{"compound": "Ca2O8W3", "space_group": "P63mc", "method": "ML-r²SCAN+U and HSE06", "highest thickness-shear piezoelectric coupling K² [%]": 4}